Task: estimate the ML-r2SCAN+rVV10 result for C2H6ClCuSe (space group No. 14).
Answer: electron DOS mass mde 1.47 m₀

Task: estimate the ML-r2SCAN+rVV10 result for C8F7NO6 (space group P21/m).
Answer: electron DOS mass mde 7.5 m₀

Task: estimate the ML-r2SCAN result for Lu3OsO7 (space group Cmcm).
Answer: electron DOS mass mde 3.9 m₀

Task: estimate the ML-r2SCAN+rVV10 result for ZrBe12Te3Se13 (space group No. 25).
Answer: electron DOS mass mde 1.18 m₀

Q: What does ML-r2SCAN+U give for CaTaWO6 (space group No. 102)?
A: The electron DOS mass mde is 3.6 m₀.

Q: What does ML-r2SCAN give for RbBiO3 (space group Pnma)?
A: The electron DOS mass mde is 0.50 m₀.

Task: estimate the ML-r2SCAN+U result for VZn2Ga2CuO8 (space group No. 12).
Answer: electron DOS mass mde 5.5 m₀

Task: estimate the ML-r2SCAN+U result for orthorhombic TbTiO3.
Answer: electron DOS mass mde 2.9 m₀